A fitted model's guesses for materials that may not exist (not first-principles results).

1. Al(001) on TiSi-ended Ti5Si3(10−11) (Mn5Si3 structure): ML-r2SCAN+rVV10 (remark: this method failed a lab check) interface separation energy 2.72 J/m2
2. Mg(0001) on YPO4(100) (zircon structure): ML-r2SCAN+rVV10 (remark: this method failed a lab check) interface separation energy 0.61 J/m2
3. Ni (111) in contact with Mn5Si3-structured Ti₅Si₃ (101̄0): ML-r2SCAN+rVV10 (remark: this method failed a lab check) interface separation energy 4.54 J/m2
4. Cd (0001) in contact with WSi-terminated W5Si3-structured W₅Si₃ (110): ML-r2SCAN+rVV10 (remark: this method failed a lab check) interface separation energy 2.27 J/m2
5. Pd (001) in contact with C-terminated antiperovskite-structured Ti₃AlC (001): ML-r2SCAN+rVV10 (remark: this method failed a lab check) interface separation energy 4.55 J/m2
6. NiAl (110) in contact with Pt-terminated delafossite-structured PtCoO₂ (0001): ML-r2SCAN+rVV10 (remark: this method failed a lab check) interface separation energy 5.45 J/m2
7. Cr (110) in contact with rock salt-structured SrO (001): ML-r2SCAN+rVV10 (remark: this method failed a lab check) interface separation energy 1.08 J/m2
8. Pd (111) in contact with rock salt-structured ZrN (110): ML-r2SCAN+rVV10 (remark: this method failed a lab check) interface separation energy 3.86 J/m2